Rough figures, taken from calculations and perturbed at random.

The approximate PBE0 number for the association energy (C<sub>B</sub><sup>-1</sup> + V<sub>N</sub><sup>-1</sup> → (C<sub>B</sub>-V<sub>N</sub>)<sup>-2</sup>, positive = bound) of a pair made of a C substitutional on B and a N monovacancy in hexagonal BN (remark: C_B–v_N can rearrange into a lower defect) is 4.00 eV.
The valence band lineup (In<sub>2</sub>Se<sub>3</sub>-up measured from HfS<sub>2</sub>) for HfS2 on In2Se3-up (remark: this method failed a lab check: barrier for holes), according to approximate r²SCAN+rVV10 with HSE06 band edges, is about -0.42 eV.
According to approximate r²SCAN, the energy of the substitutional solute deep inside the Si region, relative to the primary interface site for Be in place of Si at the interface of GaP on Si(001) (1.69×10¹⁴ per cm²) equals about 1.04 eV.
Note that the approximate r²SCAN unrelaxed W<sub>sep</sub> for crystalline IrNb on an a-ZrO<sub>2</sub> substrate (remark: a learned potential made the glass) is about 4.62 J m-2.
Turning to the Au(H) alloy at 500 K, the approximate r²SCAN segregation free energy at grain boundaries (ΔF<sub>seg</sub>) amounts to about -0.1 eV.
The entry for Se for Ge in plane 5 (site 3, with 1 Ge and 3 Si as neighbours) at a contact of amorphous Ti0.33(Si,Ge)0.67 on Si0.5Ge0.5, sample 4 records the approximate r²SCAN (Ansatz, on VASP's structure, k points: 4) change in n-type Schottky barrier height as about -0.37 eV.
Estimated association energy (Al<sub>Ti</sub><sup>-1</sup> + N<sub>O</sub><sup>+2</sup> → (Al<sub>Ti</sub>-N<sub>O</sub>)<sup>+1</sup>, positive = bound) for a pair made of an Al substitutional on Ti and a N substitutional on O in anatase TiO<sub>2</sub> (I4<sub>1</sub>/amd, tetragonal) (approximate HSE06): about 0.7 eV.
Density functional theory with approximate r²SCAN+rVV10 with HSE06 band edges puts the conduction band lineup (arsenene measured from SnSb<sub>2</sub>Te<sub>4</sub>) for an arsenene/SnSb<sub>2</sub>Te<sub>4</sub> van der Waals heterostructure at 1.03 eV.
Evaluating the energy change on moving the impurity from bulk germanium to the interface for B in place of Ge or Si at the interface of Ge on Si(001) (0.84×10¹⁴ per cm²) with approximate r²SCAN gives 0.04 eV.
Note that the approximate r²SCAN with HSE06 band edges hole barrier height for a La<sub>2</sub>Ni<sub>3</sub> contact on H-terminated diamond(111) (remark: this method failed its lab check) is 2.02 eV.
